Predictions of a model fitted to DFT for known or invented materials (not first-principles results).

With ML-r2SCAN, we obtain for trigonal BaGaSiH (No. 156) a maximum e_31,f of 0.307 C/m2.